README: all listed values are machine-learned estimates of what the stated method would give and should not be cited as calculations or measurements. Some random noise has been added.

When the Te_{O}-Zn_{Si} complex in quartz (silica) (P3221) is treated with ML-HSE06, the pair binding energy for neutral defects (> 0 is attractive) is about 3.93 eV.
The ML-r2SCAN separation energy per unit area (after relaxation, impurity kept on the side that minimizes the energy) for the Cu(001)/Si2N2O(010) junction incorporating 5.8e14 atoms/cm² of S (remark: not checked against measurements) is 0.6 J/m^2.
Here the stepwise interstitial binding energy for an extra Ta atom between lattice sites bound to a cluster of two P substituted next to a vacancy in Si (remark: all defects neutral) is given by ML-HSE06 as about 2.9 eV.
With ML-r2SCAN+rVV10, the relaxed adhesion energy (work per area to split the interface, minimized over which surface keeps the impurity) for the interface between Fe(110) and BaO-terminated BaSnO3(001) containing 8.8e14 Cl atoms per square centimetre (remark: this method failed a lab check: a work of adhesion's change between two substrates) is 0.40 J/m^2.
The ML-HSE06 result for the association energy (neutral pair from neutral constituents, positive means attraction) of interstitial Cl next to interstitial O in alpha-SnO (P4/nmm) is 0.3 eV.
Applied to a vacancy left by a missing Se atom adjacent to a single Li adatom in 1L WSe2, ML-HSE06 gives the binding energy (cost of moving the two defects far apart, all species neutral) as 1.55 eV.
Density functional theory with ML-HSE06 puts the pairing energy for neutral pair from neutral constituents (positive if bound) for a Cl_O-Y_Ge pair in tetragonal GeO2 at 3.36 eV.
The value we adopt for the ML-HSE06 capture energy (drop in energy on adding one neutral interstitial to the neutral cluster) of one N atom in an interstitial position held at a complex of one vacancy and four Ga on adjoining lattice sites in silicon is about 3.5 eV.
[ML-HSE06] The pairing energy for neutral pair from neutral constituents (> 0 is attractive) for the Ti_{i}-Li_{Si} complex in Si is about 2.7 eV.
What does ML-r2SCAN+rVV10 give for the relaxed adhesion energy (work per area to split the interface, minimized over which surface keeps the impurity) of an interface holding 0.43 ML of B between Cu(111) and corundum-structured In2O3(01-12) (remark: this method failed a lab check: a work of adhesion's change between two substrates)? 2.4 J/m^2.
If ML-r2SCAN is used for the Zn interstitial at the boundary between Si(110) and a film of Y (remark: an idealized interface), the resulting interfacial segregation energy (energy at the preferred interface site, taking the semiconductor interior as zero) is -2.91 eV.
The ML-HSE06 value of the trapping energy (energy released when the neutral cluster binds one more neutral interstitial) for diamond-cubic Ge containing an interstitial S atom attached to the Si3V cluster is 3.3 eV.
Going by ML-r2SCAN, the relaxed separation energy per unit area for In(101)/Ta-terminated Ta2N(0001) with 3.3 atoms of Cl per square nanometre between film and substrate (remark: not checked against measurements) should be about 1.4 J/m^2.
In this work, the relaxed work of separation (cost per unit area of detaching the film, with the impurity on the more favourable face) for β-gallia-structured Ga2O3(010) coated with Al(001), with H at a dose of 9.5e14 cm^-2 at the boundary (remark: this method failed a lab check: a work of adhesion's change between two substrates) at the ML-r2SCAN+rVV10 level is 1.26 J/m^2.
Turning to Au2Ga on Si(110) with the Ag_i defect at the interface (remark: an idealized interface), the ML-r2SCAN segregation energy (dopant energy at the best interface site minus that inside the semiconductor) amounts to about -2.24 eV.
